Please note that all values here are machine-learned estimates of the indicated method's results, not actual calculations or measurements. Some random noise has been added.

This section concerns an extra zirconium atom between lattice sites placed at the Zr$_2$Si-on-SiGe(001) interface (remark: an idealized interface), whose interface segregation energy (lowest-energy interface site minus semiconductor bulk site) in ML-estimated r2SCAN is -2.7 eV.
What does ML-estimated r2SCAN give for the segregation energy (dopant energy at the best interface site minus that inside the semiconductor) of interstitial manganese at the Si(111) face beneath a layer of NbAu$_2$ (remark: an idealized interface)? -1.9 eV.
When interstitial silver where TiCu$_2$Al meets Si(111) (remark: an idealized interface) is treated with ML-estimated r2SCAN, the solute segregation energy (energy with the dopant at its preferred interface site less that with it in the semiconductor) is about -1.8 eV.
The ML-estimated r2SCAN data give the segregation energy per dopant atom for substitutional sulfur on the Si site at the interface of Si(001) with an overlayer of Hf (hcp) (remark: an idealized interface) as -3.40 eV.
We consider the Mo$_3$Ga/Si(001) interface with the nickel interstitial (remark: an idealized interface), for which the ML-estimated r2SCAN dopant segregation energy (positive if the dopant prefers the semiconductor interior to every interface site) is -1.98 eV.
Checked the ML-estimated r2SCAN solute segregation energy (energy with the dopant at its preferred interface site less that with it in the semiconductor) for bismuth substituting for Si in the interfacial region of K (bcc)/Si(001) (remark: an idealized interface) and got about -2.0 eV.
Within ML-estimated r2SCAN, the minimum segregation energy (interface minus semiconductor interior, at the most favourable site) for interstitial cobalt placed at the a-Ta$_{0.6}$Si$_{0.4}$O$_{2.3}$-on-Si(001) interface (remark: an idealized interface; a learned potential made the glass) comes to about -0.1 eV.
ML-estimated r2SCAN puts the interface segregation energy for an interstitial carbon atom where Sc$_5$Pb$_3$ meets Ge(001) (remark: an idealized interface) at -3.0 eV.
The entry for Zr$_5$Ge$_3$ on Si(001) with hafnium at an interstitial site at the interface (remark: an idealized interface) records the ML-estimated r2SCAN energy of segregation (dopant at the optimal interface site minus dopant in the semiconductor) as -3.4 eV.
Using ML-estimated r2SCAN, we find that the interface segregation energy (lowest-energy interface site minus semiconductor bulk site) for nitrogen at an interstitial site at the interface of SiGe(001) with an overlayer of VP$_4$ (remark: an idealized interface) is -1.79 eV.
ML-estimated r2SCAN puts the best-site segregation energy for an extra sodium atom between lattice sites at the interface between Gd and SiGe(110) (remark: an idealized interface) at about -4.4 eV.
ML-estimated r2SCAN predicts the interface segregation energy (referenced to the dopant inside the semiconductor, negative if the best interface site attracts it) for Tl on Ge(001) with gallium at a site normally held by Ge at the interface (remark: an idealized interface) to be about 0.0 eV.
Question: For manganese at an interstitial site placed at the ScPt (relaxed from COD 1523662)-on-SiGe(001) interface (remark: an idealized interface), what is the segregation energy (final minus initial energy as the dopant leaves the semiconductor interior for the best interface site) in ML-estimated r2SCAN? Answer: -2.14 eV.
